Wherever a method is named below, the value is a machine-learned estimate of what it would give, not a calculation or measurement. Some random noise has been added.

The predicted neutral-pair binding energy (positive when the pair is more stable than its separate neutral parts) for a pair of adjacent defects in AlAs comprising one F atom in an interstitial position and one Pd atom in an interstitial position, using ML-predicted HSE06, is about 1.54 eV.
In the case of the nearest-neighbour pair of Pt at an interstitial site and the B interstitial in WSe2 (P63/mmc), the pair binding strength (energy by which the neutral pair lies below its separate neutral constituents) from ML-predicted HSE06 is 0.78 eV.
The ML-predicted HSE06 binding energy (drop in energy from two distant neutral defects to one neutral pair) for the 1NN complex of the In-on-Al substitution with substitutional O on the N site in AlN (P63mc) is 1.4 eV.
We consider a defect pair in WS2 (P63/mmc) with one Si atom in place of a host W atom next to the Ca_W substitutional defect, for which the ML-predicted HSE06 pair binding strength (energy by which the neutral pair lies below its separate neutral constituents) is about 0.60 eV.
The ML-predicted HSE06 data give the pair binding energy (energy of the isolated neutral defects minus that of the neutral pair) for an interstitial Mn atom directly beside the vanadium interstitial in monoclinic HfO2 as about 0.9 eV.
Estimated pair binding energy (neutral charge states, negative if unbound) for the defect formed when an empty Te lattice site captures one W atom in an interstitial position in zinc-blende ZnTe (ML-predicted HSE06): 1.58 eV.
What does ML-predicted HSE06 give for the binding energy (separated minus paired, all defects neutral) of a defect pair in bulk hexagonal BN with one H atom in an interstitial position next to Br substituting for N? 2.98 eV.
When the Ni-on-Mg substitution and Cl on the O sublattice side by side in MgO is treated with ML-predicted HSE06, the binding energy (neutral pair relative to its separate neutral parts, positive if bound) is 2.4 eV.
What does ML-predicted HSE06 give for the defect binding energy (pair and separate parts all uncharged, positive means bound) of an interstitial F atom adjacent to interstitial O in diamond? 3.36 eV.
Note that the ML-predicted HSE06 binding energy (drop in energy from two distant neutral defects to one neutral pair) for As at a site normally held by Se in the first coordination shell of one Ru atom adsorbed on the sheet in monolayer WSe2 is 2.4 eV.
If ML-predicted HSE06 is used for Mo occupying one Zn site and Sr occupying one Zn site on neighbouring sites in ZnSe, the resulting pair binding strength (energy by which the neutral pair lies below its separate neutral constituents) is 0.5 eV.
